Estimates from a network trained on simulations for real and hypothetical materials (not first-principles results).

When the CaGeB2O6 (110) surface (C2/c, #15) (from the bulk band edges) is calculated with ML-r2SCAN meta-GGA, the ionization potential (IP) is 7.92 eV.
When the TiTaMnRh (001) surface (P4mm, #99) is calculated with an ML model of the study of adsorption in HSE06+D4 (starting from r2SCAN+rVV10's structures), the sulfur adsorption energy E_ads at the HSE06-D4 level is -3.65 eV.
When the Os(0001)/1L WS2 junction is calculated with ML-r2SCAN+rVV10 with HSE06 band edges (remark: this method failed a lab check), the n-type barrier height is 0.74 eV.
We ran ML-r2SCAN meta-GGA on an isolated Ga solute atom in manganese metal (Mn) (P4132, #213) and found that its E_sol relative to the pure solute element is -0.62 eV.
We ran ML-r2SCAN+U and HSE06 on Ba6Th2Fe4O15 (P2/c, #13) and found that its clamped-ion dielectric permittivity ε(∞) is 4.27.
We ran ML-r2SCAN meta-GGA on the (01-11) surface of CsGaMo2O8 (P-3m1) and found that its surface energy per unit area is 0.29 J/m².
When KBa2CO4F (I4/mcm, #140) is calculated with ML-r2SCAN meta-GGA, the static dielectric constant is 11.4.
When Ga3Co on an a-ZrO2 substrate, with 7 interfacial O atoms per nm² is calculated with ML-r2SCAN meta-GGA (remark: a learned potential made the glass), the unrelaxed W_ad is 2.68 J/m².
When PtMo4N6 (Pmm2, #25) is calculated with ML-r2SCAN meta-GGA, the E_form is -0.40 eV/atom.
When LaCaAgIn (F-43m) is calculated with ML-r2SCAN meta-GGA, the E_form is -0.46 eV/atom.
We ran ML-r2SCAN with HSE06 band edges on c-BN(110) covered by LaOs2 (remark: this method failed a lab check) and found that its n-type barrier height is 2.08 eV.
We ran ML-r2SCAN meta-GGA on SrMgSi4Ru2 (Cmcm, #63) and found that its bare plasma frequency ω_pl is 3.14 eV.
We ran ML-HSE06 hybrid DFT on Mo substituting for Al (Mo_Al) in Rh2O3(II)-type aluminum oxide (remark: further charges may be stable) and found that its E(-1/0) - E_VBM is 5.94 eV.
When Li substituting for Sr (Li_Sr) in Sr2Zn2O2SeS (P3m1, #156) is calculated with ML-r2SCAN with HSE06 band edges (remark: further charges may be stable), the E(-1/0) - E_VBM is 0.44 eV.
We ran ML-r2SCAN with hybrid band edges on Si with an a-Lu0.6Ga0.4O1.09N0.27 overlayer (remark: a learned potential made the glass; this method failed a lab check) and found that its conduction band lineup (Lu0.6Ga0.4O1.09N0.27 measured from Si) is 0.90 eV.
We ran ML-r2SCAN meta-GGA on the Rh–Ru exchange defect in Ru2Rh3Pt (Cmcm, #63) (charge: 0) and found that its energy cost of swapping two nearby atoms is -0.17 eV.